ML estimates for materials that may not exist (not calculations)

## trigonal NpAcNdO$_{6}$ (P$\bar{3}$1c)
ML-r²SCAN results
mean atomic volume: 17.0 Å³ per atom